Estimates, from a fitted model

Columns: ML-estimated shear modulus G [GPa]; ML-estimated highest optical phonon frequency [cm⁻¹]
Sr2GaH5O6 = 29.0, 3277
I7Li3Pt = 7.2, 275
manganese sulfide Mn3S = 57, 380
Co0.8Rh0.2 intermetallic = 84, 262
Fe3V intermetallic = 88, 290
Mn1.5V0.5Ga20.2 intermetallic = 33.0, 254
Gd2KI6Br = 6.9, 172
GeRh3 = 83, 246